compound & symmetry & case & functional & remark & result \\
\hline
TaNi2 on Ge(111) & - & - & ML-r²SCAN & - & γ_int 0.69 J m⁻² \\
Ca2SF & P21/c & - & ML-r²SCAN & - & electronic contribution to the dielectric constant from r2SCAN 5.65 \\
FrLiMnTe2 & I-4m2, #119 & - & ML-r2SCAN+rVV10 & - & conduction-band effective mass 1.69 mₑ \\
TiMnIr4W6 & Pmma & (101) surface & ML-r²SCAN & - & workfunction 4.42 eV \\
Nb7MnSi16 & P4/mmm, #123 & - & ML-r²SCAN & - & ΔH_f -0.47 eV atom⁻¹ \\
Al9Tl4P5PdS17 & C2/c & - & ML-r2SCAN+rVV10 & - & hole effective mass m_h* 3.3 mₑ \\
TiPdSn2 & P4/nmm, #129 & V(Pd)^0 center, Pd-rich chemical potentials & ML-r²SCAN & - & formation enthalpy 1.29 eV \\
Ga3Ir4Al4 & C2/c, #15 & - & ML-r²SCAN & - & rigidity modulus 75 GPa \\
Sn & I41/amd & dilute Fe solute & ML-r²SCAN & - & solution energy E_sol (elemental solute reference) 1.41 eV \\
LiZr6Sc2S12 & Fd-3m, #227 & (331) surface & ML-r2SCAN+rVV10 & - & surface energy 0.93 J m⁻² \\
InBr(010) deposited on NaI(100), coincidence cell 2 & - & - & ML-r2SCAN+rVV10 & this method failed a lab check & ideal work of separation 0.26 J m⁻² \\
ordered Ba1.75Sr0.25TaVO6 & I-42m, #121 & - & ML-HSE & - & predicted bandgap 2.18 eV \\
AgBe3ScS5 & P1, #1 & - & ML-r²SCAN & without LO-TO splitting & highest-frequency Γ mode without LO–TO splitting 590 1/cm \\
W(110) on LiTaO3(10−10) (lithium niobate structure) & - & - & ML-r2SCAN+rVV10 with HSE06 band edges & - & n-SBH 1.03 eV \\
Bi2NiO4 & P3, #143 & (11-20) surface & ML-r²SCAN & - & surface energy 0.51 J m⁻² \\
Sr7HgTe7 & P4/nmm, #129 & - & ML-r²SCAN & - & mean linear CTE at 300 K 15.3 10⁻⁶/K \\